Calculated results with some random noise added

With approximate DFT-r2SCAN, we obtain for Mn hopping between interstitial positions in monoclinic hafnia (q = +3, unpaired electrons: 4) a migration barrier (within the (1 0 0) plane) of 3.29 eV.
Calculations on Li on Ga's site next to Mg on Ga's site in wurtzite GaN [P63mc] with approximate DFT-HSE06 (remark: the host may rearrange around Li_Ga–Mg_Ga(+1)) yield a binding energy (positive if they attract) (Li_Ga(+1) + Mg_Ga(0) → Li_Ga–Mg_Ga(+1)) of 1.26 eV.
With approximate DFT-HSE06, we obtain for Mg on Al's site next to interstitial H in theta-Al2O3 [C2/m] a binding energy (positive if they attract) (between neutral defects) of 5.95 eV.
Calculations on a Va<sub>C</sub>-P<sub>Si</sub> pair in 3C-silicon carbide [F-43m, No. 216] with approximate DFT-HSE06 yield a binding energy (positive if they attract) (P_Si(+1) + v_C(+2) → P_Si–v_C(+3)) of -1.45 eV.